Predictions of a model fitted to DFT for known or invented materials (not simulated directly).

Calculations on melt-quenched amorphous Se₄₅Ge₃₁Sb₂₁Te₃ with ML-r²SCAN+rVV10 (remark: a learned potential made the glass) yield a dens. of 5.07 g/cc.
With ML-r²SCAN+rVV10, we obtain for melt-quenched amorphous Ta₂O₅–Al₂O₃–SiO₂ (46.2 mol% Ta₂O₅, 21.8 mol% Al₂O₃, 31.9 mol% SiO₂) (remark: a learned potential made the glass) a dens. of 5.64 g/cc.
Calculations on amorphous Ta70Al23Ba7 oxide with ML-r²SCAN+rVV10 (remark: a learned potential made the glass) yield a dens. of 6.71 g/cc.
Calculations on amorphous Sn56Al44 oxide with ML-r²SCAN+rVV10 (remark: a learned potential made the glass) yield a dens. of 5.43 g/cc.
Calculations on melt-quenched amorphous ZrO₂-SrO-Ga₂O₃ (molar ratio 83.9:12.4:3.6) with ML-r²SCAN+rVV10 (remark: a learned potential made the glass) yield a dens. of 5.30 g/cc.
With ML-r²SCAN+rVV10, we obtain for melt-quenched amorphous Sb₄₇In₄₆As₇ (remark: a learned potential made the glass) a dens. of 6.48 g/cc.
Calculations on melt-quenched amorphous Se₆₁Te₂₉Ge₁₀ with ML-r²SCAN+rVV10 (remark: a learned potential made the glass) yield a dens. of 4.75 g/cc.
With ML-r²SCAN+rVV10, we obtain for melt-quenched amorphous Al₂O₃–Nb₂O₅–TiO₂ (40.5 mol% Al₂O₃, 31.9 mol% Nb₂O₅, 27.6 mol% TiO₂) (remark: a learned potential made the glass) a dens. of 3.98 g/cc.
With ML-r²SCAN+rVV10, we obtain for melt-quenched amorphous Nb₂O₅-Ta₂O₅ (molar ratio 66:34) (remark: a learned potential made the glass) a dens. of 5.18 g/cc.
With ML-r²SCAN+rVV10, we obtain for amorphous Ni oxynitride with 55% N (remark: a learned potential made the glass) a dens. of 6.12 g/cc.
Calculations on melt-quenched amorphous S₅₉Hf₂₇Te₁₄ with ML-r²SCAN+rVV10 (remark: a learned potential made the glass) yield a dens. of 6.32 g/cc.
With ML-r²SCAN+rVV10, we obtain for melt-quenched amorphous Al₂O₃–SiO₂–HfO₂ (47.1 mol% Al₂O₃, 36.8 mol% SiO₂, 16.2 mol% HfO₂) (remark: a learned potential made the glass) a dens. of 3.76 g/cc.
Calculations on melt-quenched amorphous S₄₅Ag₂₃Te₂₂Ge₁₀ with ML-r²SCAN+rVV10 (remark: a learned potential made the glass) yield a dens. of 5.03 g/cc.
Calculations on melt-quenched amorphous Ge₄₈P₃₅Te₁₇ with ML-r²SCAN+rVV10 (remark: a learned potential made the glass) yield a dens. of 4.65 g/cc.
With ML-r2SCAN meta-GGA, we obtain for a-Ni₅₃W₃₂B₁₅ (remark: a learned potential made the glass) a dens. of 13.22 g/cc.
With ML-r2SCAN meta-GGA, we obtain for a-Fe₈₂B₁₅Ta₃ (remark: a learned potential made the glass) a dens. of 7.91 g/cc.